According to ML-r²SCAN, a (021)-oriented surface of orthorhombic CaScBO₄ (space group No. 62) has an IP of 5.76 eV.

According to ML-r²SCAN, cubic TiNbMn₂ (space group No. 225) has an estimated E_gap of 0.00 eV.

According to ML-r²SCAN+rVV10 with HSE06 band edges, the tetragonal AgGaS₂(101)/orthorhombic Sb₂S₃(100) interface has a VBO (AgGaS₂ − Sb₂S₃) of 0.06 eV.

At the ML-r²SCAN level, the (101) surface of Hf2Ni3 (space group I4/mmm) shows a surface formation energy of 2.30 J/m2.

According to ML-RPBE, a (102)-oriented surface of monoclinic Mn₅HfN₄ (space group No. 12) has a RPBE ΔE_ads(*H) of -0.35 eV.

At the ML model of the study of adsorption in HSE06+D4 (starting from r²SCAN's structures) level, the (0001) surface of In2Ag (space group P-3m1) shows an energy of adsorption of CO from the D4-corrected HSE06 hybrid functional of -0.19 eV.

At the ML-r²SCAN level, orthorhombic Y₂RhHfIn₄ (space group No. 38) shows a formation energy of -0.59 eV/atom.

According to ML-HSE, a (110)-oriented surface of cubic La₂Ti₂O₇ (space group No. 227) (from the bulk band edges) has an IP of 6.48 eV.

According to ML-r²SCAN, hexagonal BaCaSn (space group No. 186) (remark: without LO-TO splitting) has a highest-frequency Γ mode without LO–TO splitting of 167 1/cm.

At the ML-r²SCAN+rVV10 level, amorphous Nb82Zr18 oxide (remark: a learned potential made the glass) shows a gravimetric density of 4.42 g/cc.

At the ML-r²SCAN+rVV10 level, amorphous (BaO)₀.₅₁₇(HfO₂)₀.₃₃₃(Al₂O₃)₀.₀₈₆(Sc₂O₃)₀.₀₆₃ (remark: a learned potential made the glass) shows a formation energy of -3.42 eV/atom.

At the ML-r²SCAN level, tetragonal HfZr₂Ga₄ (space group No. 139) shows an estimated E_gap of 0.00 eV.

According to ML-r²SCAN, LaGa2 (space group Fd-3m) has an electrical resistivity at 300 K of 55 micro-ohm cm.

According to ML-DFT-LDA, orthorhombic SrCu₂Zn (space group No. 59) has a formation energy of -0.14 eV/atom.

According to ML-HSE, a (111̄)-oriented surface of monoclinic Ra₅Ti₂N₆ (space group No. 15) (from the bulk band edges) has an IP of 2.12 eV.

At the ML-r²SCAN+U and HSE06 level, monoclinic MgMn₃CrO₈ (space group No. 8) shows an ε(0) of 11.0.

According to ML-r²SCAN with HSE06 band edges, an As_O center in tetragonal YVO₄ (space group No. 141) (remark: further charges may be stable) has a donor level (+/0) above Ev of 2.82 eV.

According to ML-r²SCAN with hybrid band edges, the Si₀.₄Hf₀.₆O₂–Ge interface (remark: a learned potential made the glass; this method failed a lab check) has a CBO (Hf₀.₆Si₀.₄O₂ − Ge) of 3.28 eV.

According to ML-r²SCAN+rVV10, amorphous In₂₃Ge₄₀Te₃₇ (remark: a learned potential made the glass) has a gravimetric density of 5.77 g/cc.

At the ML-r²SCAN+rVV10 level, hexagonal Co₃PdPt₄ (space group No. 187) shows a bulk modulus B of 239 GPa.

According to ML-r²SCAN+rVV10, HfSe₂ monolayer on an Au(100) electrode has an unrelaxed work of adhesion of 0.66 J/m2.

At the ML-r²SCAN level, a (101̄)-oriented surface of monoclinic BaCrO₄ (space group No. 14) shows a surface formation energy of 0.36 J/m2.

At the ML-r²SCAN with hybrid band edges level, the YScO₃–GaN interface (remark: a learned potential made the glass; this method failed a lab check) shows a CBO (YScO₃ − GaN) of 1.53 eV.

At the ML-HSE06+SOC level, InP0.0625Sb0.9375/In0.5625Ga0.4375Sb on InAs(001) (remark: this method failed a lab check) shows a VBO (InP₀.₀₆₂₅Sb₀.₉₃₇₅ − In₀.₅₆₂₅Ga₀.₄₃₇₅Sb) of 0.06 eV.

At the ML model of the study of a defect (r²SCAN+rVV10, against HSE06's band edges) level, a Nᵢ center in orthorhombic PbCl₂ (space group No. 62) (remark: further charges may be stable) shows a formation energy of the defect with the Fermi level at mid-gap, under growth conditions that favour it of 3.96 eV.

According to ML-r²SCAN, Cu and Ge on each other's sites in Hf3Cu4Ge2 (space group P-62m) (charge: 0) has a site-exchange energy for two neighboring atoms of 1.15 eV.

At the ML-r²SCAN level, tetragonal FrK₃H₄ (space group No. 139) (remark: without LO-TO splitting) shows a highest-frequency Γ mode without LO–TO splitting of 802 1/cm.

According to ML-r²SCAN, amorphous Hf77Fe23 oxide (remark: a learned potential made the glass) has a static dielectric constant ε0 of 18.8.

According to ML-GGA-PBEsol, orthorhombic Sr₉Si₉Ag₂Ir₃Au (space group No. 38) has a bulk modulus B of 61 GPa.

At the ML-r²SCAN with HSE06 band edges level, a S_Li center in orthorhombic Li₃SbS₄ (space group No. 31) (remark: further charges may be stable) shows a donor level (+/0) above Ev of 1.51 eV.

According to ML-r²SCANh, monoclinic Mg₂LaTaO₆ (space group No. 7) has an ε(0) of 24.1.

According to ML-vdW-DF-cx, triclinic RbCsPdI₄ (space group No. 2) has an estimated E_gap of 0.94 eV.